Surrogate-model predictions

When Nb on Si's site next to P on Si's site in Si2N2O (Cmc21) is calculated with ML-predicted HSE06, the neutral binding energy is 2.34 eV.
We ran ML-HSE06 on the nearest-neighbour configuration of the B_C substitutional defect and a single Mg atom replacing Si in 4H-SiC and found that its binding energy (positive if they attract) (B_C(0) + Mg_Si(0) → B_C–Mg_Si(0)) is 1.4 eV.
We ran ML-HSE06 on W occupying one Hf site directly beside a single W atom replacing Hf in monoclinic HfO2 (remark: shallow levels aren't counted) and found that its transition level for -1/-2 relative to the VBM is 5.05 eV.
When the S_Si-Cu_i complex in silicon is calculated with ML-HSE06 (remark: shallow levels aren't counted), the ε(+1/0) referenced to the valence band edge is 0.83 eV.
When Zr migration by the vacancy mechanism in ZnSe (F-43m) (zinc-blende, on Zn's site, paired with a vacancy of Zn, charge 0) is calculated with surrogate HSE06, the diffusion barrier is 1.63 eV.
When interstitial Fe immediately neighbouring substitutional La on the Hf site in zircon-type HfSiO4 is calculated with ML-HSE06, the binding energy (positive if they attract) (La_Hf(0) + Fe_i(+3) → La_Hf–Fe_i(+3)) is 1.57 eV.
We ran surrogate HSE06 on Nb occupying one Ga site adjacent to one Si atom in place of a host Ga atom in zinc-blende GaAs (F-43m) (remark: shallow levels aren't counted) and found that its CBM-referenced depth of ε(+3/+2) is 1.24 eV.
We ran estimated HSE06 on substitutional Hf on the Mg sublattice next to substitutional S on the O sublattice in B1 MgO and found that its complex binding energy for total charge +1 is 0.24 eV.
When Fe on Ni moving with a neighbouring V_Ni in NiSi (Pnma) (orthorhombic) is calculated with surrogate r2SCAN, the migration barrier is 2.58 eV.
When the In-on-Zr substitution and Ca occupying one Zr site side by side in monoclinic ZrO2 (P21/c) is calculated with estimated HSE06, the binding energy (attraction positive) for Ca_Zr(-2) + In_Zr(-1) → Ca_Zr–In_Zr(-3) is -0.27 eV.
When the first-neighbour pair formed by Fe on the Ga sublattice and Sr occupying one Ga site in β-Ga2O3 (C2/m) is calculated with estimated HSE06 (remark: shallow levels aren't counted), the energy of the +1/0 transition below the conduction band bottom is 3.5 eV.
When an Y atom occupying a Mo site beside P on the S site in bulk 2H-MoS2 is calculated with ML-estimated HSE06 (remark: shallow levels aren't counted), the energy of the 0/-1 transition above the valence band top is 0.25 eV.
When Ag at a Ga site paired with In substituting for Ga in wurtzite GaN is calculated with estimated HSE06, the pair binding energy at total charge 0 is 0.02 eV.
When a nearest-neighbor pair of Se on the O site and a Ba_Al substitution in α-Al2O3 is calculated with ML-HSE06, the binding energy (Fermi level at the valence band's top) is 1.83 eV.
When Fe(i), q = +2 in LiTaO3 (rhombohedral) is calculated with surrogate r2SCAN, the long-range migration barrier is 1.61 eV.
When the 1NN complex of Sr on the Al sublattice with Ti at a site normally held by Al in wurtzite AlN is calculated with surrogate HSE06, the complex binding energy, Sr_Al(-1) + Ti_Al(+1) → Sr_Al–Ti_Al(0) is 0.84 eV.
When a Li atom occupying a Zr site next to O on the Hf site in Hf0.5Zr0.5O2 in hafnia's polar orthorhombic form, with Hf and Zr in alternate (001) planes is calculated with ML-HSE06, the charge-neutral pair binding energy is 1.69 eV.
When substitutional tantalum on the germanium sublattice paired with a manganese atom at an interstitial site in α-quartz GeO2 is calculated with ML-estimated HSE06 (remark: shallow levels aren't counted), the +3/+2 charge-state transition energy above the VBM is 2.15 eV.
When the first-neighbour pair formed by Sr substituting for La and Sc substituting for La in rhombohedral LaAlO3 (R-3c) is calculated with ML-estimated HSE06 (remark: shallow levels aren't counted), the transition level below conduction band (+1/0) is 4.99 eV.
We ran ML-estimated HSE06 on the Ag_Si-C_Si pair in β-Si3N4 and found that its Fermi-level-dependent binding energy at the conduction band's bottom is -1.82 eV.
When a Fe atom occupying an In site next to a Cl atom at an interstitial site in CuAu-type InGaAs2 (an ordered alloy) is calculated with estimated HSE06, the binding energy in the neutral charge state is 1.02 eV.
When interstitial chromium beside an aluminum atom occupying a titanium site in rutile TiO2 (P42/mnm) is calculated with estimated HSE06 (remark: shallow levels aren't counted), the transition level above valence band (+2/+1) is 1.78 eV.
We ran ML-estimated HSE06 on Zn occupying one Si site next to As at a site normally held by Si in α-quartz SiO2 and found that its energy lowering upon pairing, As_Si(-1) + Zn_Si(-2) → As_Si–Zn_Si(-3) is -1.37 eV.
We ran surrogate HSE06 on Ba on Zr's site next to Ge on Si's site in zircon (ZrSiO4) and found that its binding energy (positive if they attract) (Ba_Zr(+1) + Ge_Si(0) → Ba_Zr–Ge_Si(+1)) is 0.13 eV.